Properties predicted by machine learning for possibly hypothetical materials

| formula | space group | case | method | migration energy barrier [eV] |
|---|---|---|---|---|
| cubic Ti8C7 | P4332 | migration of the C interstitial, path: the easiest | ML-r²SCAN on a learned potential's paths | 1.24 |